Surrogate-model predictions

4H-SiC in P63mc, Ga on Si's site next to interstitial N; estimated HSE; pairing energy for Ga_Si⁻ + Nᵢ⁺ ⇌ (Ga_Si-Nᵢ)⁰ (energy cost of separating the pair) 0.85 eV
wurtzite GaN in P6₃mc, yttrium–yttrium defect pair (Y_Ga–Y_Ga); surrogate HSE; pairing energy for neutral pair from neutral constituents (energy cost of separating the pair) -0.11 eV
wurtzite AlN in P6₃mc, tantalum–hydrogen defect pair (Ta_Al–Hᵢ); ML-HSE (remark: shallow levels aren't counted); (0/+) level's depth below the conduction band minimum 1.29 eV
alpha-quartz SiO2 in P3221, Mg on Si's site next to a vacancy of Si; estimated HSE (remark: shallow levels aren't counted); (2-/-) level's depth below the conduction band minimum 4.08 eV
monoclinic HfO2 in P21/c, Be on Hf's site next to La on Hf's site; ML-predicted HSE (remark: shallow levels aren't counted); (+/2+) level relative to the valence band maximum 0.16 eV
zinc-blende Si₀.₅Ge₀.₅, boron–iron defect pair (B_Ge–Feᵢ), an ordered alloy; ML-estimated HSE (remark: shallow levels aren't counted); (-/0) level relative to the valence band maximum 0.92 eV
alpha-Al2O3 in R-3c, Fe on Al's site next to Ti on Al's site; surrogate HSE; pairing energy for Fe_Al⁰ + Ti_Al⁺ ⇌ (Fe_Al-Ti_Al)⁺ (energy cost of separating the pair) 0.1 eV
ordered ferroelectric Hf₀.₅Zr₀.₅O₂, interstitial argon diffusion, q=0; surrogate HSE; migration barrier 1.47 eV
Si-I, substitutional tin impurity next to a vanadium interstitial defect; ML-predicted HSE; pairing energy for Sn_Si⁰ + vanadiumᵢ²⁺ ⇌ (Sn_Si-vanadiumᵢ)²⁺ (energy cost of separating the pair) 0.13 eV
zinc-blende GaAs in F4̄3m, scandium–vacancy defect pair (Sc_Ga–v_As); surrogate HSE; pairing energy for Fermi level at the valence band maximum (energy cost of separating the pair) 0.37 eV
tetragonal SnO, interstitial arsenic diffusion, q=+3; ML-estimated r²SCAN; migration barrier 1.15 eV
β-Si₃N₄, interstitial sulfur diffusion, q=+2; estimated HSE; migration barrier 0.71 eV
tungstenite (WS₂) in P6₃/mmc, lanthanum–vacancy defect pair (La_W–v_S); ML-predicted HSE (remark: shallow levels aren't counted); (2-/-) level relative to the valence band maximum 0.9 eV
orthorhombic NiSi, vacancy-mediated strontium diffusion on the nickel sublattice; surrogate r²SCAN; migration barrier 2.58 eV
diamond-cubic Ge in Fd-3m, Mo on Ge's site next to Si on Ge's site; surrogate HSE (remark: shallow levels aren't counted); (+/2+) level relative to the valence band maximum 0.25 eV
monoclinic ZrO₂ in P2₁/c, substitutional strontium impurity at the zirconium site next to a vanadium interstitial defect; ML-HSE (remark: shallow levels aren't counted); (+/3+) level relative to the valence band maximum 0.64 eV
antiferrodistortive SrTiO₃, vacancy–manganese defect pair (v_Sr–Mnᵢ); surrogate HSE (remark: shallow levels aren't counted); (2+/3+) level relative to the valence band maximum 0.4 eV
garnet Y₃Al₅O₁₂, interstitial iron diffusion, q=+2; ML-HSE; migration barrier 0.76 eV
rutile SnO₂, interstitial iron diffusion, q=+3; surrogate r²SCAN; migration barrier 0.64 eV
cubic Sc₂O₃, beryllium–lithium defect pair (Beᵢ–Liᵢ); surrogate HSE; pairing energy for Beᵢ⁰ + Liᵢ⁻ ⇌ (Beᵢ-Liᵢ)⁻ (energy cost of separating the pair) 0.8 eV
zinc-blende GaP in F-43m, Fe on Ga's site next to a vacancy of Ga; ML-predicted HSE; pairing energy for neutral pair from neutral constituents (energy cost of separating the pair) 0.32 eV
2H-WSe₂, titanium–vacancy defect pair (Ti_W–v_Se); ML-predicted HSE; pairing energy for Ti_W²⁻ + v_Se⁰ ⇌ (Ti_W-v_Se)²⁻ (energy cost of separating the pair) 0.22 eV
cubic BN, chlorine–hafnium defect pair (Cl_N–Hf_B); ML-predicted HSE; pairing energy for neutral pair from neutral constituents (energy cost of separating the pair) 2.21 eV
monoclinic Ga₂O₃, nitrogen–scandium defect pair (N_O–Sc_Ga); ML-HSE (remark: shallow levels aren't counted); (+/2+) level relative to the valence band maximum 1 eV